Properties predicted by machine learning for real and hypothetical materials (not simulated directly).

ML-r2SCAN gives Zn9InGa2 in Pm-3m, cubic a max. phonon frequency of 185 cm^-1.